Machine-learning estimates, not calculations

{"compound": "zinc-blende GaAs", "system": "complex of Hf in place of one Ga atom and an O atom occupying an As site", "method": "ML-estimated HSE06", "fixed-charge binding energy for Hf_Ga(+1) + O_As(-1) → Hf_Ga–O_As(0) [eV]": 1.18}
{"compound": "diamond cubic Si", "space_group": "Fd-3m", "system": "Co_i-Si_i pair", "method": "surrogate HSE06", "remark": "shallow levels aren't counted", "position of the +1/0 level above the VBM [eV]": 0.56}
{"compound": "hexagonal GaN", "system": "interstitial cobalt beside substitutional zinc on the gallium sublattice", "method": "surrogate HSE06", "remark": "shallow levels aren't counted", "transition level below conduction band (+2/+1) [eV]": 2.67}
{"compound": "Al2O3", "space_group": "R-3c", "system": "K migration by the vacancy mechanism, corundum, on Al's site, paired with a vacancy of Al, charge -5", "method": "ML-r2SCAN", "diffusion barrier [eV]": 2.65}
{"compound": "InGaZnO4", "space_group": "P2/m", "system": "1NN complex of La at a site normally held by In with As substituting for In, an ordered alloy", "method": "surrogate HSE06", "remark": "shallow levels aren't counted", "ε(+2/0) referenced to the valence band edge [eV]": 2.49}
{"compound": "β-Ga2O3", "system": "Li_i-O_i pair", "method": "estimated HSE06", "binding energy (positive if they attract) (Li_i(+1) + O_i(0) → Li_i–O_i(+1)) [eV]": 0.31}
{"compound": "4H-SiC", "space_group": "P63mc", "system": "complex of bismuth at a carbon site and nitrogen in place of one carbon atom", "method": "ML-predicted HSE06", "binding energy (attraction positive) for Bi_C(+1) + N_C(+1) → Bi_C–N_C(+2) [eV]": -0.14}
{"compound": "baddeleyite-type HfO2", "system": "interstitial C atom next to an extra Li atom between lattice sites", "method": "ML-HSE06", "remark": "shallow levels aren't counted", "transition level for +5/+3 relative to the VBM [eV]": 2.63}
{"compound": "zinc-blende CdTe", "system": "-1 state of Sc(Cd) diffusing via V(Cd)", "method": "ML-estimated r2SCAN", "activation energy for migration [eV]": 1.15}
{"compound": "cubic BN", "system": "Cl_N + V_N complex, q = -1", "method": "ML-HSE06", "migration enthalpy [eV]": 7.4}
{"compound": "ZrO2", "space_group": "P21/c", "system": "interstitial Mn atom in the +4 charge state, monoclinic", "method": "estimated r2SCAN", "energy barrier for diffusion (excluding formation) [eV]": 2.41}
{"compound": "TiO2", "system": "vacancy-mediated Br_O (V_O partner) with charge +3, rutile", "method": "surrogate r2SCAN", "migration barrier [eV]": 1.8}
{"compound": "Ge", "system": "vanadium at a substitutional site adjacent to Sn at a substitutional site", "method": "surrogate HSE06", "binding energy Eb (Sn(Ge)⁰ + vanadium(Ge)⁺ -> (Sn(Ge)–vanadium(Ge))⁺, energy cost of separating the pair) [eV]": 0.17}
{"compound": "cubic ZnS", "system": "single Fe atom replacing Zn directly beside substitutional Re on the Zn site", "method": "ML-estimated HSE06", "stabilization energy of the pair in Fe_Zn(0) + Re_Zn(+2) → Fe_Zn–Re_Zn(+2) [eV]": 0.19}
{"compound": "MgO", "space_group": "Fm-3m", "system": "first-neighbour pair formed by a single Te atom replacing O and the H interstitial", "method": "surrogate HSE06", "binding energy for E_F pinned at the conduction band's bottom [eV]": 0.42}
{"compound": "AlAs", "system": "Co(i) carrying total charge +1, zinc-blende", "method": "estimated r2SCAN", "long-range migration barrier [eV]": 0.6}